Task: estimate the ML-r2SCAN+rVV10 with HSE06 band edges result for a film of IrO₂ (101) on SrNb₂O₆ (101) (remark: this method failed a lab check).
Answer: hole injection barrier 3.12 eV

Q: What does ML-DFT (r2SCAN) give for MgSc₂Rh₄Zn in R3̄m?
A: The unscreened free-electron (Drude) plasma energy is 5.19 eV.